A fitted model's guesses for known or invented materials

| Crystal | Symmetry | Case | Theory | Remark | Result |
|---|---|---|---|---|---|
| Al1 Ga3 Hg6 In2 Te12(113̄) | P2₁/c | from the bulk band edges | ML-HSE06 | - | ionization potential (IP) 5.3 eV |
| Al4 Ru2 Sr1 Te1 | R3̄m | - | ML-r²SCAN | - | estimated electronic band gap 0.0 eV |
| GaSb/In₀.₅₆₂₅Ga₀.₄₃₇₅As₀.₁₂₅Sb₀.₈₇₅ heterojunction, (001) orientation, at the in-plane lattice constant of In₀.₃₇₅Al₀.₆₂₅As | - | - | ML-HSE06+SOC | this method failed a lab check | conduction band offset of In₀.₅₆₂₅Ga₀.₄₃₇₅As₀.₁₂₅Sb₀.₈₇₅ with respect to GaSb -0.4 eV |
| Rh(111) on LaPO4(001) (monazite structure) | - | - | ML-r²SCAN+rVV10 with HSE06 band edges | - | Schottky barrier height for electrons 3.7 eV |
| Br6 La1 Pb1 Tl1 | P3̄1c | - | ML-HSE06 | - | estimated electronic band gap 4.3 eV |
| InAs₀.₁₈₇₅P₀.₈₁₂₅/Hg₀.₂₅Mg₀.₇₅S₀.₉₃₇₅Te₀.₀₆₂₅ heterojunction, (110) orientation, at the in-plane lattice constant of InP | - | - | ML-HSE06+SOC | this method failed a lab check | conduction band offset of Hg₀.₂₅Mg₀.₇₅S₀.₉₃₇₅Te₀.₀₆₂₅ with respect to InAs₀.₁₈₇₅P₀.₈₁₂₅ 0.1 eV |
| interface between crystalline Zr₃PtC₄ and HfO₂ | - | - | ML-r²SCAN | a learned potential made the glass | unrelaxed W_sep 2.0 J/m^2 |
| N2 Th1 Y3(101̄2) | P6₃/mmc | - | ML-r²SCAN | - | vacuum work function 3.0 eV |